{"formula": "Fm-3m YH2(111)/I-42d AgAlTe2(101)", "xc": "ML-r2SCAN+rVV10 with HSE06 band edges", "remark": "this method failed a lab check", "Schottky barrier to the valence band [eV]": 1.3}
{"formula": "P4_2/mnm RuO2(110)/I-4 ZnAl2Se4(100)", "xc": "ML-r2SCAN+rVV10 with HSE06 band edges", "remark": "this method failed a lab check", "Schottky barrier to the valence band [eV]": 1.1}
{"formula": "Cmcm BaPd(010) on Fm-3m PbPo(110), fit 2", "xc": "ML-r2SCAN+rVV10 with HSE06 band edges", "remark": "this method failed a lab check", "Schottky barrier to the valence band [eV]": 0.5}
{"formula": "Fm-3m LaTe(100)/Pnna GeAsSe(001)", "xc": "ML-r2SCAN+rVV10 with HSE06 band edges", "remark": "this method failed a lab check", "Schottky barrier to the valence band [eV]": 1.4}
{"formula": "Fd-3m NdMg2(111)/Fm-3m Li2Te(110), coincidence cell 2", "xc": "ML-r2SCAN+rVV10 with HSE06 band edges", "remark": "this method failed a lab check; 4f levels left out", "Schottky barrier to the valence band [eV]": 2.2}
{"formula": "P-3m1 Ag2F(01-11)/Pnma NaMgF3(010)", "xc": "ML-r2SCAN+rVV10 with HSE06 band edges", "remark": "this method failed a lab check", "Schottky barrier to the valence band [eV]": 5.1}
{"formula": "Pm-3m Ti3InN(100)/F-43m BN(100)", "xc": "ML-r2SCAN+rVV10 with HSE06 band edges", "remark": "this method failed a lab check", "Schottky barrier to the valence band [eV]": 2.9}
{"formula": "Fd-3m TiW(111) [bcc (111)]/P-4m2 InGaP2(100) [zincblende (110)]", "xc": "ML-r2SCAN+rVV10 with HSE06 band edges", "remark": "this method failed a lab check", "Schottky barrier to the valence band [eV]": 0.9}